Predictions of a model fitted to DFT for possibly hypothetical materials

compound  symmetry  system  theory  work function [eV]
tetragonal HfPd₉In₂(001) surface  #123  -  ML-r²SCAN+rVV10  4.60
monoclinic LaScFe₂Ge₂C(101̄) surface  #8  -  ML-DFT-r2SCAN  3.59
tetragonal TaPt₄Al(116) surface  #139  -  ML-DFT-r2SCAN  5.01
Ca7Y2Zn6Hg14Au8  Amm2  (100) surface  ML-DFT-r2SCAN  3.76
Ac3CeRh4C8  P41  (102) surface  ML-DFT-r2SCAN  2.99
rhombohedral TiBe₂Au₂C₂(0001) surface  #166  -  ML-DFT-r2SCAN  4.51
monoclinic SrMg₆Zn₃(001) surface  #12  -  ML-r²SCAN+rVV10  3.27
orthorhombic Ag₂TiTe₃(011) surface  #62  -  ML-r²SCAN+rVV10  5.00